Throughout this document, values are a machine-learned model's estimates of what the named functional would produce, not calculations or measurements. Some random noise has been added.

The defect-pair binding energy (all species neutral, positive for attraction) that estimated HSE06 assigns to the 1NN complex of Te occupying one O site with a single As atom replacing O in bixbyite Sc2O3 is 0.78 eV.
The entry for Br at a site normally held by O as a nearest neighbour of a vacancy left by a missing Ti atom in TiO2 (I41/amd) records the estimated HSE06 defect-pair binding energy (all species neutral, positive for attraction) as about 4.8 eV.
We report the estimated HSE06 complex binding energy (sum of the two neutral formation energies minus that of the neutral pair) for one Ta atom in place of a host B atom paired with Hf on the B sublattice at nearest-neighbour distance in BAs as 1.90 eV.
Based on estimated HSE06, the association energy (energy released on pairing, with all species neutral) for the Cl_i defect with a single Sb atom replacing Si as its nearest neighbour in HfSiO4 (I41/amd) is estimated at about 5.7 eV.
The estimated HSE06 binding energy (drop in energy from two distant neutral defects to one neutral pair) for the F-on-O substitution immediately neighbouring the C_O substitutional defect in rock-salt MgO is 5.0 eV.
Evaluating the pairwise binding energy for a single As atom replacing O in the first coordination shell of one Zr atom in an interstitial position in Si2N2O (Cmc21) (remark: all defects neutral) with estimated HSE06 gives about 5.20 eV.
[estimated HSE06] The defect binding energy (pair and separate parts all uncharged, positive means bound) for a single Mo atom replacing Ga and Fe substituting for Ga side by side in zinc-blende GaSb is 0.45 eV.
At the estimated HSE06 level, the pairwise binding energy for an interstitial Hf atom and a single Hf atom replacing Si on neighbouring sites in SiC (F-43m) (remark: all defects neutral) is 0.47 eV.
The estimated HSE06 number for the association energy (energy released on pairing, with all species neutral) of SnO (P4/nmm) containing an extra Ta atom between lattice sites and Y substituting for Sn as nearest neighbours is about 0.7 eV.
Estimated HSE06 | the 1NN complex of C at a site normally held by S with a single As atom replacing S in MoS2 (P63/mmc) | neutral-pair binding energy (positive when the pair is more stable than its separate neutral parts) | about 0.5 eV
Estimated HSE06 binding energy for a single C atom replacing Sb directly beside a single As atom replacing Sb in zinc-blende GaSb (remark: all defects neutral): -0.18 eV.
Evaluating the neutral complex binding energy for a complex of substitutional Te on the O site and an extra Cu atom between lattice sites at nearest-neighbour separation in CeO2 (Fm-3m) with estimated HSE06 gives 0.1 eV.
In the case of the 1NN complex of substitutional Re on the Zn site with an extra S atom between lattice sites in zinc-blende ZnTe, the complex binding energy (sum of the two neutral formation energies minus that of the neutral pair) from estimated HSE06 is 2.3 eV.
The estimated HSE06 neutral binding energy (referenced to the two isolated neutral defects, positive if pairing is favoured) for the Sc-on-In substitution paired with the P vacancy at nearest-neighbour distance in zinc-blende InP is 0.5 eV.
We consider an interstitial Zr atom and Bi on the O sublattice on neighbouring sites in bixbyite In2O3 (remark: all defects neutral), for which the estimated HSE06 pair binding energy is 0.44 eV.
The table lists the estimated HSE06 neutral complex binding energy for Bi substituting for B as a nearest neighbour of the N_i defect in zinc-blende BAs as 1.40 eV.
Our estimated HSE06 estimate of the binding energy (neutral pair relative to its separate neutral parts, positive if bound) for the Mn_i defect next to Sc on the Ce sublattice in fluorite CeO2 is 1.5 eV.
If estimated HSE06 is used for the nearest-neighbour configuration of a single Sb atom replacing C and substitutional Bi on the C site in SiC (P63mc), the resulting pair binding strength (energy by which the neutral pair lies below its separate neutral constituents) is 0.04 eV.
